Surrogate-model predictions

formula  space group  system  method  remark  result
wurtzite OZn  -  Ga-Mo pair (Ga<sub>Zn</sub>–Mo<sub>Zn</sub>)  surrogate hybrid DFT (HSE06)  shallow levels aren't counted  transition level below conduction band (+3/+2) 1.1 eV
wurtzite GaN  P6<sub>3</sub>mc, #186  C-C pair (C<sub>Ga</sub>–C<sub>i</sub>)  surrogate hybrid DFT (HSE06)  shallow levels aren't counted  transition level below conduction band (0/-1) 0.03 eV
m-O<sub>2</sub>Zr  -  Cl-Ga pair (Cl<sub>O</sub>–Ga<sub>O</sub>)  ML-estimated hybrid DFT (HSE06)  shallow levels aren't counted  transition level below conduction band (0/-1) 1.25 eV
bixbyite In<sub>2</sub>O<sub>3</sub>  Ia-3, #206  C-Te pair (C<sub>O</sub>–Te<sub>O</sub>)  surrogate hybrid DFT (HSE06)  shallow levels aren't counted  transition level below conduction band (+4/+2) 0.54 eV
hexagonal La<sub>2</sub>O<sub>3</sub>  P-3m1, #164  I-N pair (I<sub>O</sub>–N<sub>O</sub>)  estimated hybrid DFT (HSE06)  shallow levels aren't counted  transition level below conduction band (+6/+5) 4.17 eV
beta-Ga<sub>2</sub>O<sub>3</sub>  C2/m, #12  In-Si pair (In<sub>Ga</sub>–Si<sub>O</sub>)  ML-estimated hybrid DFT (HSE06)  shallow levels aren't counted  transition level below conduction band (+2/0) 1.68 eV
4H-CSi  -  Ca-P pair (Ca<sub>Si</sub>–P<sub>Si</sub>)  ML-hybrid DFT (HSE06)  shallow levels aren't counted  transition level below conduction band (0/-1) 2.07 eV
rutile O<sub>2</sub>Sn  P4<sub>2</sub>/mnm, #136  C-Nb pair (C<sub>O</sub>–Nb<sub>Sn</sub>)  ML-estimated hybrid DFT (HSE06)  shallow levels aren't counted  transition level below conduction band (0/-1) 0 eV
cubic BN  F-43m, #216  Al-W pair (Al<sub>B</sub>–W<sub>B</sub>)  estimated hybrid DFT (HSE06)  shallow levels aren't counted  transition level below conduction band (0/-1) 0.87 eV
α-Al2O3  R-3c  Zr on Al's site next to interstitial Cu  ML-predicted hybrid DFT (HSE06)  shallow levels aren't counted  transition level below conduction band (+3/+2) 5.95 eV
baddeleyite-type HfO<sub>2</sub>  -  Li-O pair (Li<sub>i</sub>–O<sub>i</sub>)  surrogate hybrid DFT (HSE06)  shallow levels aren't counted  transition level below conduction band (+2/+1) 5.09 eV
diamond cubic Si  Fd-3m, #227  Bi-Fe pair (Bi<sub>Si</sub>–Fe<sub>i</sub>)  ML-predicted hybrid DFT (HSE06)  shallow levels aren't counted  transition level below conduction band (+2/+1) 0.81 eV
2H-WSe2  P63/mmc  Re on W's site next to Sn on W's site  surrogate hybrid DFT (HSE06)  shallow levels aren't counted  transition level below conduction band (0/-1) 1.14 eV
tetragonal SrTiO3  I4/mcm  Sr on O's site next to W on Sr's site  surrogate hybrid DFT (HSE06)  shallow levels aren't counted  transition level below conduction band (+6/+4) 1.38 eV
wurtzite AlN  -  K-Sr pair (K<sub>Al</sub>–Sr<sub>Al</sub>)  ML-predicted hybrid DFT (HSE06)  shallow levels aren't counted  transition level below conduction band (+1/0) 4.51 eV
cubic diamond (C)  -  Pd-H pair (Pd<sub>C</sub>–H<sub>i</sub>)  ML-predicted hybrid DFT (HSE06)  shallow levels aren't counted  transition level below conduction band (0/-1) 2.58 eV